None of the values below was calculated or measured; each is a machine-learned estimate of what the named method would yield. Some random noise has been added.

With ML-estimated r2SCAN meta-GGA, the relaxed work of adhesion for Cu(001) bonded to WC-terminated W$_{2}$C(110) with C at a dose of 3.8e14 cm^-2 in between (remark: not checked against measurements) is 1.8 J/m².
ML-estimated r2SCAN meta-GGA | Sn(100) in contact with MoN(0001) across an interface containing 7.0 atoms of Al per square nanometre (remark: not checked against measurements) | relaxed work of adhesion | 1.3 J/m²
If you need the work of separation (relaxed, with the impurity staying on whichever surface gives the lower energy) for an interface holding a sheet density of 1.2e15 S atoms per cm² between Rh(111) and baddeleyite-type ZrO$_{2}$(-111) (remark: this method failed a lab check: a work of adhesion's change between two substrates), ML-estimated r2SCAN+rVV10 gives about 0.4 J/m².
We report the ML-estimated r2SCAN+rVV10 impurity-modified work of separation for the RuAl(110)/YOF(0001) boundary decorated with 5.0 atoms of O per square nanometre (remark: this method failed a lab check: a work of adhesion's change between two substrates) as 0.7 J/m².
System: a film of Bi(0001) on Ti$_{2}$N(101) with H at an areal density of 2.6 nm^-2 at the interface (remark: not checked against measurements); functional: ML-estimated r2SCAN meta-GGA; work of separation (relaxed separated slabs minus the joined interface, per unit area, with the impurity on its preferred side): 1.18 J/m².
Method: ML-estimated r2SCAN+rVV10; property: work of separation; structure: HfSi$_{2}$(111) coated with Nb(110), with 10.5 Cr atoms per square nanometre at the boundary (remark: this method has passed no lab check, and failed one on pairs that react); value: 4.4 J/m².
At the ML-estimated r2SCAN meta-GGA level, the work of adhesion (energy per area to part the interface into relaxed surfaces, leaving the impurity where the energy is lower) for the Nb(110)/TiN(110) boundary decorated with Mg impurities at 2.3e14 cm⁻² (remark: not checked against measurements) is 2.90 J/m².
For an overlayer of Re(0001) on baddeleyite-type ZrO$_{2}$(-111) with 12.8 atoms/nm² of B at the buried interface (remark: not checked against measurements), the relaxed separation work (lower of the values for leaving the impurity on the film or on the substrate) at the ML-estimated r2SCAN meta-GGA level of theory is 0.80 J/m².
